Compound & Symmetry & System & Functional & Adsorption energy of CO by r2SCAN [eV] \\
\hline
Tb$_3$In$_6$CuW$_9$S$_{36}$O$_6$ & Pbcn, #60 & (010) slab & ML-r2SCAN & -0.51 \\